At the ML-r2SCAN+rVV10 level, silver aluminum sulfide (101) (I-42d)/BaMg2P2(0001) (P-3m1) shows an interface dipole of 1.52 eV. According to ML-r2SCAN, tetragonal NdAu2As2 in #139 has a L* (CIELAB colour) of 77.6. At the ML-r2SCAN level, triclinic Ag2Si3O7 in #2 (at 300 K) shows a lattice thermal conductivity at a grain size of 100 nm of 1.37 W/(m·K). According to ML-r2SCAN, hexagonal Y12GaAgIr3Au3 in #186 has a 11 component of the elastic stiffness tensor in Voigt notation of 107 GPa. According to ML-HSE06, a Mg substitutional on Al (MgAl) in tetragonal Ag2InAlTe4 in #82 (remark: further charges may be stable) has a (0/1-) acceptor level below the conduction band of 1.49 eV. According to ML-r2SCAN, hexagonal Mg14CrCu in #187 has a 12 component of the elastic stiffness tensor in Voigt notation of 27 GPa. At the ML-r2SCAN level, hexagonal Sr2Ca9MgScZn4 in #191 shows an ε″ (interband, 0.75 eV) of 48.6. At the ML-r2SCAN+rVV10 level, amorphous As29Ge12In8Se51 (remark: a learned potential made the glass) shows an average atomic coordination of 2.8.